Calculated results with some random noise added

WSe2, Si_i [+2], bulk 2H; approximate HSE06; activation energy for migration (within the (0 0 1) plane) 1.33 eV
ZnSe (space group F-43m), In migration by the interstitial mechanism, zinc-blende, charge +1; approximate r2SCAN; migration barrier (in all three dimensions) 0.56 eV
HfSiO4, La_int with charge +3, zircon-type; approximate r2SCAN; long-range migration barrier (along [0 0 1]) 3 eV
SiC (space group P63mc), Cr migration by the interstitial mechanism, 4H, charge +1, unpaired electrons: 1; approximate r2SCAN (remark: If the spin changes on the way, to 3 unpaired electrons, the barrier in r2SCAN could be as low as 3.01 eV; If the spin changes on the way, to 3 unpaired electrons, the barrier in HSE06 could be as low as 3.01 eV; If the spin changes on the way, to 5 unpaired electrons, the barrier in r2SCAN in the smaller cell could be as low as 3.12 eV); energy barrier for diffusion (excluding formation) (within the (0 0 1) plane) 3.53 eV
rock-salt MgO, B on interstitial sites, q = -1, unpaired electrons: 2; approximate r2SCAN; kinetic barrier to long-range diffusion (in all three dimensions) 3.2 eV
GeO2 (space group P3121), 0 state of interstitially diffusing C, α-quartz; approximate HSE06; migration energy (along [0 0 1]) 2.55 eV
zinc-blende GaAs, Ru in interstitial configuration in the 0 charge state, unpaired electrons: 2; approximate r2SCAN (remark: The search reached its limit of time before it had tried every likely hop, so a lower path is likelier than usual); migration barrier (in all three dimensions) 0.22 eV
bulk hexagonal BN, Ru in interstitial configuration in the +1 charge state, unpaired electrons: 1; approximate r2SCAN (remark: If the spin changes on the way, to 3 unpaired electrons, the barrier in r2SCAN could be as low as 1.15 eV; If the spin changes on the way, to 3 unpaired electrons, the barrier in HSE06 could be as low as 1.23 eV); hopping barrier for long-range diffusion (within the (0 0 1) plane) 1.46 eV
Ir (space group Fm-3m), vanadium migration by the vacancy mechanism, fcc, on Ir's site, paired with a vacancy of Ir; approximate r²SCAN; barrier to long-range migration in three dimensions 2.48 eV
Ge (space group Fd-3m), migration of interstitial Al, diamond-cubic, charge +1; approximate HSE06; hopping barrier for long-range diffusion (in all three dimensions) 1.05 eV
Ga2O3 (space group C2/m), Al_Ga-V_Ga pair carrying total charge -3, β-phase; approximate r2SCAN (remark: r2SCAN's barrier changed by -0.31 eV from the smaller supercell to the larger, so it may not be converged in the cell's size); migration barrier (along [0 1 0]) 2.5 eV
bixbyite Sc2O3, Be_int(+2); approximate r2SCAN; migration energy (in all three dimensions) 1.33 eV
ZrSiO4 (space group I41/amd), interstitially diffusing F in charge state -1, zircon-type; approximate r2SCAN; hopping barrier for long-range diffusion (along [0 0 1]) 0.56 eV
AlAs (space group F-43m), vacancy-mediated calcium diffusion, zinc-blende, on Al's site, paired with a vacancy of Al, charge -4; approximate r2SCAN (remark: The guest and the vacancy have formal charges of one sign, so they may repel, and be kept together only by the definition; In r2SCAN a form with the empty site further from the guest, or the host further rearranged, lies up to 0.1 eV below the lowest compact form; The r2SCAN search in 216 sites also met a path whose top is at only about 1.5 eV); long-range migration barrier (in all three dimensions) 2 eV
Al2O3 (space group R-3c), P in interstitial configuration, q = -1, corundum; approximate HSE06; long-range migration barrier (in all three dimensions) 0.96 eV
ZrO2 (space group P21/c), F hopping via vacancies, monoclinic, on O's site, paired with a vacancy of O, charge +1; approximate r2SCAN; migration barrier (within the (1 0 0) plane) 2.48 eV